Estimates, from a fitted model

ML-estimated compression modulus [GPa]
Ca2FeTeO6, 165
Pt0.75Fe0.25Se, 84
Ta0.048Al0.88V0.032Ru3.04, 257
TiGeO4, 215
Mg0.99Zn0.01CO3, 112
Li6ZnSn2, 33.0
LuMg2O4, 147
Fe2P2Sm, 100